Estimates from a network trained on simulations for known or invented materials:

compound	symmetry	theory	unscreened Drude plasma frequency ħω_p [eV]
Zr2ReCo	P4/mmm	ML-r²SCAN	4.6
NiZnAl4	I41/amd	ML-r²SCAN	7.0
Sc3B5SbPb2	#187	ML-r²SCAN	3.8
Hf2Al2Pt3Rh	#51	ML-r²SCAN	3.1
Pd6PtIn	#12	ML-r²SCAN	4.2
Ca2Rh3SiAs4	#115	ML-r²SCAN	4.0
LaNiZn2	#63	ML-r²SCAN	4.0
Mg5Al2Bi	I4/mcm	ML-r²SCAN	4.3
Sc2Zn17	#166	ML-r²SCAN	4.3
Y6GaGe2	Immm	ML-r²SCAN	1.4
ZrRh2Hg	#123	ML-r²SCAN	2.6
Ba3AuGa	#69	ML-r²SCAN	2.5
Sr2PdTi3	#69	ML-r²SCAN	2.2
Ni2Ag7Pd4Pt14	#146	ML-r²SCAN	3.8
ZrNiCuAl	#216	ML-r²SCAN	3.4
Ti2Cu5Zn	Pbam	ML-r²SCAN	3.4
Fe6Ge2Mn	P-62m	ML-r²SCAN	4.1
Y2MoRu5As2	P4/mbm	ML-r²SCAN	2.5
YNiBiSe	#166	ML-r²SCAN	3.3
Ca2Pd3AgZn4	#115	ML-r²SCAN	5.0
MgTa3CoRu3	#1	ML-r²SCAN	2.2
CaPd2Al2	#129	ML-r²SCAN	5.2
CaCu2AsP	I4mm	ML-r²SCAN	3.6
CPd5Pt2	#55	ML-r²SCAN	3.9
Zr2P	#162	ML-r²SCAN	2.7
Y2BCu3Ga4	#115	ML-r²SCAN	5.2
HfPdCuZn	#216	ML-r²SCAN	5.1
Ta5Ru6Ni	#71	ML-r²SCAN	2.8
RhNb2Mo3	P4/mmm	ML-r²SCAN	5.2
LiCd2Ni2Pd	#59	ML-r²SCAN	4.6
CaZrAl4Te4As	#119	ML-r²SCAN	2.4
La2Al2CuSb2Rh3	#115	ML-r²SCAN	3.8